A fitted model's guesses

Crystal, Space group, Method, Result
film of YSb on F-terminated diamond (110), -, ML-r²SCAN, interface energy -4.57 J/m²
Ru5MoTi2B2, "P2/m, no. 10", ML-r²SCAN, estimated band gap 0.00 eV